Machine-learning estimates, not calculations

At the ML-predicted HSE06 level, one F atom in an interstitial position next to N substituting for Si in 4H-SiC [P63mc] (remark: shallow levels aren't counted) shows a -1/-2 ionization level above the VBM of 2.87 eV. According to ML-estimated HSE06, Mg on Zr's site next to Ta on Zr's site in Hf0.5Zr0.5O2 in hafnia's polar orthorhombic form, with Hf and Zr in alternate (001) planes (remark: shallow levels aren't counted) has a (-3/-5) level measured from the valence band maximum of 5.47 eV. At the ML-estimated HSE06 level, the Li_Zr-Li_i pair in monoclinic ZrO2 [P21/c] (remark: shallow levels aren't counted) shows a ε(+1/0) above the valence band maximum of 0.81 eV. At the ML-HSE06 level, the nearest-neighbour pair of Be at a site normally held by Si and the Al_Si substitutional defect in silicon (remark: shallow levels aren't counted) shows a transition level above valence band (-1/-2) of 0.48 eV.